Estimates for ideal, clean interfaces

hexagonal Sc$_5$Si$_3$(0001) on an orthorhombic Ag$_2$BaSnS$_4$(100) substrate was studied in surrogate r2SCAN+rVV10 (remark: this method failed a lab check: work of separation), where its work of separation equals 2.3 J/m².

orthorhombic SrCO$_3$(100) on a tetragonal BaTiO$_3$(100) substrate was studied in surrogate r2SCAN+rVV10, where its work of separation equals 0.88 J/m².

tetragonal TiAlN$_2$(001) [rock salt (100)] on a cubic CaS(100) substrate was studied in surrogate r2SCAN+rVV10 (remark: this method failed a lab check: work of separation), where its work of separation equals 0.84 J/m².

Within surrogate r2SCAN+rVV10, FeB-type ZrGe(001) on a hexagonal InN(10-10) substrate (remark: this method failed a lab check: work of separation) is found to have a work of separation of 1.9 J/m².

Within surrogate r2SCAN+rVV10, palmierite-type Ba$_3$P$_2$O$_8$(0001) on a trigonal GeO$_2$(10-10) substrate is found to have a work of separation of 0.67 J/m².

Within surrogate r2SCAN+rVV10, R-3c InF3(01-12) on I4/mmm KAgO(101) is found to have a work of separation of 0.56 J/m².

Within surrogate r2SCAN+rVV10, P6/mmm TaB2(10-11) on Pm-3m TiTc(110) is found to have a work of separation of 4.76 J/m².

Within surrogate r2SCAN+rVV10, rock-salt PaAs(100) on a cubic NaCl(110) substrate (remark: this method failed a lab check: work of separation) is found to have a work of separation of 0.56 J/m².

Pm-3m LaSn3(100) on Pm-3m ScPt3(111) was studied in surrogate r2SCAN+rVV10, where its work of separation equals 2.77 J/m².

Fm-3m Pt(110) on Pm-3m SrHg(110) was studied in surrogate r2SCAN+rVV10, where its work of separation equals 3.56 J/m².

Within surrogate r2SCAN+rVV10, Mo-terminated Mo$_3$Si(110) (A15 structure) covered by Cd(0001) (remark: this method has passed no lab check, and failed one on pairs that react) is found to have a work of separation of 2.7 J/m².

Within surrogate r2SCAN+rVV10, I-4 Ni3P(110) on Fm-3m Rh(111) is found to have a work of separation of 3.51 J/m².